Approximate values: calculated results with some random noise added.

The approximate HSE06 binding energy (positive if they attract) (between neutral defects) for a Ca_Hf-Al_Hf pair in monoclinic hafnium(IV) oxide (P2_1/c) (remark: the host may rearrange around Al_Hf–Ca_Hf(0); the host may rearrange around Ca_Hf(0)) is about 1.0 eV.
Approximate HSE06 predicts the binding energy (positive if they attract) (between neutral defects) for a Te_As-Mg_Ga pair in zincblende gallium monoarsenide (F-43m) to be about 1.5 eV.
Density functional theory with approximate HSE06 puts the binding energy (positive if they attract) (between neutral defects) for a N_O-F_O pair in theta-aluminum(III) oxide at 5.12 eV.
For a H_i-v_N pair in sinoite (disilicon dinitride oxide) (remark: v_N–H_i(0) can rearrange into a lower defect; v_N–H_i can rearrange into a lower defect; v_N(0) can rearrange into a lower defect; v_N can rearrange into a lower defect), the binding energy (positive if they attract) (between neutral defects) at the approximate HSE06 level of theory is about 4.3 eV.
